{"compound": "hexagonal LaY2Co", "space_group": "P-6", "method": "ML-DFT (r2SCAN)", "plasma frequency [eV]": 1.8}
{"compound": "La0.73Lu0.27O1.225N0.183 glass", "method": "ML-r²SCAN+rVV10", "remark": "a learned potential made the glass", "Young's modulus [GPa]": 80}
{"compound": "SrSnO3/CaZrO3 heterostructure on a (001) SrTiO3 substrate", "method": "an ML model of a dielectric-dependent hybrid + spin-orbit coupling", "remark": "this method failed a lab check", "electron barrier from the first layer into the second [eV]": 1.9}
{"compound": "monoclinic lanthanum tetraphosphate", "space_group": "C2/c", "system": "point defect H_{i}, in the growth that favours it most", "method": "ML-r²SCAN with HSE06 band edges", "remark": "further charges may be stable", "formation energy with Fermi level in mid gap [eV]": 1.4}
{"compound": "monoclinic Ba2CaGa2P4", "space_group": "C2/m", "method": "ML-r²SCAN+rVV10", "shear modulus [GPa]": 31}
{"compound": "orthorhombic Y5GeSi2", "space_group": "Cmcm", "method": "ML-DFT (r2SCAN)", "shear modulus [GPa]": 45}
{"compound": "Si0.4Ta0.4Hf0.2O1.573N0.418 glass", "method": "ML-r²SCAN+rVV10", "remark": "a learned potential made the glass", "Young's modulus [GPa]": 107}
{"compound": "orthorhombic Ca3Cr2O7", "space_group": "Cmc21", "method": "ML-r²SCAN, quasi-harmonic to first order", "mean linear thermal expansion at 300 K by r2SCAN [10⁻⁶/K]": 9}
{"compound": "cubic barium", "space_group": "Fd-3m", "system": "dilute solid solution of silicon", "method": "ML-DFT (r2SCAN)", "heat of solution from its element [eV]": -0.2}
{"compound": "CaF2-type NiSi2(110) on body-centered cubic Mo(100)", "method": "ML-r²SCAN+rVV10", "remark": "this method failed a lab check", "work of separation [J/m²]": 4.2}
{"compound": "In21Ge13Se66 glass", "method": "ML-r²SCAN+rVV10", "remark": "a learned potential made the glass", "Young's modulus [GPa]": 24}
{"compound": "triclinic Sr2HfGePd2O10", "space_group": "P1", "method": "ML-r²SCAN, quasi-harmonic to first order", "mean linear thermal expansion at 300 K by r2SCAN [10⁻⁶/K]": 7}
{"compound": "orthorhombic Pb2CdS3", "space_group": "Pnma", "method": "ML-r²SCAN+rVV10", "mean lattice thermal conductivity with one isotope of each element at 300 K by the Boltzmann equation in r2SCAN [W/(m K)]": 1.0}
{"compound": "PbTiO3/KNbO3 heterostructure on a (001) Sr0.5Pb0.5SnO3 substrate", "method": "an ML model of a dielectric-dependent hybrid + spin-orbit coupling", "remark": "this method failed a lab check", "electron barrier from the first layer into the second [eV]": -0.4}
{"compound": "tetragonal Ba2Au7Ge", "space_group": "P-4m2", "method": "ML-DFT (r2SCAN)", "shear modulus [GPa]": 13}
{"compound": "In3SnBi", "space_group": "C2/m", "system": "(10-1) surface", "method": "ML-DFT (r2SCAN)", "adsorption energy of O by r2SCAN [eV]": 0.4}
{"compound": "two-layer ZrPdTe5 slab", "method": "ML-r²SCAN+rVV10", "remark": "this method failed a lab check", "work of separation [J/m²]": 0.37}
{"compound": "tetragonal Cu4MoO5", "space_group": "P4212", "method": "ML-r²SCAN+U", "remark": "without LO-TO splitting", "top optical phonon [cm⁻¹]": 786}
{"compound": "Al21As29Se50 glass", "method": "ML-r²SCAN with HSE06's shift", "remark": "a learned potential made the glass; this method failed a lab check", "estimated Tauc gap [eV]": 1.7}
{"compound": "Ga15As42Te6Se37 glass", "method": "an ML model of a learned potential", "density [g/cm³]": 4.6}
{"compound": "triclinic C22H18ZnN10O14S4", "space_group": "P-1", "method": "ML-r²SCAN+rVV10", "hole mass [m_e]": 10}
{"compound": "orthorhombic TiGaRuRh", "space_group": "Pmmm", "method": "ML-DFT (r2SCAN)", "plasma frequency [eV]": 2.4}
{"compound": "In5SnSb3Te", "space_group": "P1", "system": "interstitial H", "method": "an ML model of the study of a defect (r²SCAN+rVV10, against HSE06's band edges)", "remark": "further charges may be stable", "defect's formation energy in mid-gap, under the growth that favours it [eV]": 1.4}
{"compound": "orthorhombic copper ditelluride(110) surface", "space_group": "Pnnm", "method": "ML-rev-vdW-DF2", "work function [eV]": 5.0}
{"compound": "tetragonal Hf4Ga3SnC4", "space_group": "P4/nmm", "method": "ML-DFT (r2SCAN)", "remark": "without LO-TO splitting", "top optical phonon [cm⁻¹]": 695}
{"compound": "orthorhombic InScN2", "space_group": "Pmc21", "method": "ML-DFT (r2SCAN)", "hole mass [m_e]": 1.4}
{"compound": "tetragonal lithium thioindate", "space_group": "I-42d", "system": "point defect In_{S}", "method": "ML-r²SCAN with HSE06 band edges", "remark": "further charges may be stable", "transition level above valence band (+1/0) [eV]": 2.3}
{"compound": "orthorhombic LiBi3O4Cl2", "space_group": "Amm2", "method": "ML-r²SCAN+rVV10", "bulk modulus [GPa]": 60}
{"compound": "orthorhombic Hg3Pt5", "space_group": "Cmmm", "method": "ML-DFT (r2SCAN)", "bulk modulus [GPa]": 177}
{"compound": "YAlRu", "space_group": "Cmcm", "system": "(130) surface", "method": "ML-r²SCAN+D4", "work function [eV]": 3.6}
{"compound": "amorphous Si31N36H25C8 at 2.020 g/cm³", "method": "ML-r²SCAN+rVV10", "remark": "a learned potential made the glass", "formation energy [eV/atom]": -0.6}
{"compound": "β-(Al0.75Ga0.25)2O3/β-LuScO3 heterostructure on a (010) β-Al0.5Ga1.5O3 substrate", "method": "an ML model of a dielectric-dependent hybrid + spin-orbit coupling", "remark": "this method failed a lab check", "electron barrier from the first layer into the second [eV]": 0.5}